Values estimated by a neural network for possibly hypothetical materials (not calculations).

ML-DFT-r2SCAN run on Ta3IrC4 [No. 71] finished: AU = 0.273
ML-DFT-r2SCAN run on Ba7Sn13 [No. 164] finished: N(EF) = 0.387 per eV per atom
ML-DFT-r2SCAN run on Ti6WIr [No. 38] finished: 633 nm reflectance = 57.3 %
ML-r2SCAN shifted to the HSE06 gap run on U3MnI2O15 [P21] finished: α_direct at λ = 589 nm = 0.0 per μm